compound; space group; system; functional; remark; result
junction between Sr0.5Ba0.5TiO3 and CaSnO3 grown on LaInO3(001); -; -; an ML model of a dielectric-dependent hybrid + spin-orbit coupling; this method failed a lab check; hole barrier from the first layer into the second 1.05 eV
RhLa3O6; R-3, rhombohedral; (21-31) surface; ML-r2SCAN+U; -; surface energy 1.09 J/m²